Surrogate-model predictions

According to ML-r2SCAN+rVV10, Pn-3m Ag2O(100) on P-31m CdAs2O6(10-12) has a work of separation (WoS) of 1.65 J/m^2.

At the ML-r2SCAN+rVV10 level, cubic PdAs2 (110) on a hexagonal MoC (10-10) substrate shows a work of separation (WoS) of 2.39 J/m^2.

According to ML-r2SCAN+rVV10, tetragonal Ag2ZnSnS4 (001) on a tetragonal ZnAl2Se4 (100) substrate has a work of separation (WoS) of 0.37 J/m^2.

According to ML-r2SCAN+rVV10, cubic RhSi (110) on a cubic NiSi2 (110) substrate has a work of separation (WoS) of 2.41 J/m^2.

According to ML-r2SCAN+rVV10, I4/m Zr5Te4(110) on Pnma TiB(101) has a work of separation (WoS) of 2.06 J/m^2.

According to ML-r2SCAN+rVV10, cubic LaMg (110) on a cubic SrSe (100) substrate (remark: this method failed a lab check: work of separation) has a work of separation (WoS) of 0.65 J/m^2.

According to ML-r2SCAN+rVV10, hexagonal Er (10-10) on a trigonal TiTe2 (0001) substrate has a work of separation (WoS) of 1.95 J/m^2.

At the ML-r2SCAN+rVV10 level, tetragonal HfO2 (001) on a cubic Bi12GeO20 (100) substrate shows a work of separation (WoS) of 1.52 J/m^2.